Estimated by a model fitted to DFT

[ML-r2SCAN+rVV10] I4/m Ti5Te4(110) on Pnma PdGe(011): work of separation = 0.97 J/m²
[ML-r2SCAN+rVV10] antifluorite K2Te(110) on top of orthorhombic Ag2SeO4(011): work of separation = 1.06 J/m²
[ML-r2SCAN+rVV10] Cu(111) in contact with Ti2N(110) (remark: this method has passed no lab check, and failed one on pairs that react): work of separation = 3.04 J/m²
[ML-r2SCAN+rVV10] A15 Nb3Au(110) on top of monoclinic Lu2WO6(001) (remark: this method failed a lab check: work of separation): work of separation = 3.59 J/m²
[ML-r2SCAN+rVV10] F-43m ScPdSb(100) on Fm-3m BaF2(110): work of separation = 0.79 J/m²
[ML-r2SCAN+rVV10] Al(001) in contact with Al-ended LiAlO2(101) (remark: this method failed a lab check: a work of adhesion's change between two substrates): work of separation = 1.3 J/m²
[ML-r2SCAN+rVV10] cubic HfN(100) on top of cubic LaH2(110): work of separation = 1.21 J/m²
[ML-r2SCAN+rVV10] cubic LiZn(100) on top of orthorhombic PdP2O6(010) (remark: this method failed a lab check: work of separation): work of separation = 1.37 J/m²